Compound, Method, Remark, Work of separation W_sep [J/m2]
Ni(111) coating on Al-terminated Ta₂AlC(0001), ML-r2SCAN+rVV10, this method failed a lab check, 4.52
TiAl(101) coating on tetragonal zirconia-type HfO₂(001), ML-r2SCAN+rVV10, this method failed a lab check, 1.88
Mo(110) coating on Re-terminated ReB₂(0001), ML-r2SCAN+rVV10, this method failed a lab check, 5.74
Ta(110) coating on ZnAl₂O₄(001), ML-r2SCAN+rVV10, this method failed a lab check, 1.49
NiAl(110) coating on Sr-terminated SrSnO₃(010), ML-r2SCAN+rVV10, this method failed a lab check, 1.01
RuAl(110) coating on HfN(001), ML-r2SCAN+rVV10, this method failed a lab check, 3.48
Ag(001) coating on YF₃(010), ML-r2SCAN+rVV10, this method failed a lab check, 0.38
Ni(111) coating on C54-type TiSi₂(010), ML-r2SCAN+rVV10, this method failed a lab check, 4.13
Tl(0001) coating on tetragonal zirconia-type HfO₂(001), ML-r2SCAN+rVV10, this method failed a lab check, 0.43
TiAl(101) coating on BeAl₂O₄(101), ML-r2SCAN+rVV10, this method failed a lab check, 1.76
Sn(100) on Al-ended V2AlC(0001) (211 MAX structure), ML-r2SCAN+rVV10, this method failed a lab check, 1.57
Ta(110) coating on NbC(001), ML-r2SCAN+rVV10, this method failed a lab check, 3.88
AgMg(110) on TiN(001) (rock salt structure), ML-r2SCAN+rVV10, this method failed a lab check, 1.31
Mo(110) coating on LiTaO₃(112̄0), ML-r2SCAN+rVV10, this method failed a lab check, 2.17
Al(001) coating on Ta₂Si(101), ML-r2SCAN+rVV10, this method failed a lab check, 3.38
Mo(110) on ZnTiO3(10−14) (ilmenite structure), ML-r2SCAN+rVV10, this method failed a lab check, 2.09
Sb(0001) on ThO2(111) (fluorite structure), ML-r2SCAN+rVV10, this method failed a lab check, 0.34
Ta(110) coating on O-terminated PtCoO₂(0001), ML-r2SCAN+rVV10, this method failed a lab check, 5.26
Y(0001) coating on corundum-type In₂O₃(0001), ML-r2SCAN+rVV10, this method failed a lab check, 3.90
Mo(110) on NbB(111) (CrB structure), ML-r2SCAN+rVV10, this method failed a lab check, 4.96
Cu(001) coating on InTaO₄(1̄11), ML-r2SCAN+rVV10, this method failed a lab check, 1.26
Cr(110) coating on Ni₂Si(210), ML-r2SCAN+rVV10, this method failed a lab check, 4.24
Co(0001) coating on Ti-terminated Ti₂AlC(0001), ML-r2SCAN+rVV10, this method failed a lab check, 5.10
Nb(110) coating on Si₂N₂O(010), ML-r2SCAN+rVV10, this method failed a lab check, 2.97
RuAl(110) coating on WSi₂(101), ML-r2SCAN+rVV10, this method failed a lab check, 4.05
Ir(001) on Sr2TiO4(001) (K2NiF4 structure), ML-r2SCAN+rVV10, this method failed a lab check, 1.46
Pt₃Sn(111) coating on VSi₂(112̄1), ML-r2SCAN+rVV10, this method failed a lab check, 3.43
Ir(111) on InTaO4(010) (wolframite structure), ML-r2SCAN+rVV10, this method failed a lab check, 1.54
Ag(001) on LiTaO3(11−20) (lithium niobate structure), ML-r2SCAN+rVV10, this method failed a lab check, 0.73
NiAl(110) coating on Sr-terminated SrMoO₃(001), ML-r2SCAN+rVV10, this method failed a lab check, 1.29
Sb(0001) coating on Mo₂N(101), ML-r2SCAN+rVV10, this method failed a lab check, 1.45
Tl(0001) coating on Ti₂N(110), ML-r2SCAN+rVV10, this method failed a lab check, 2.06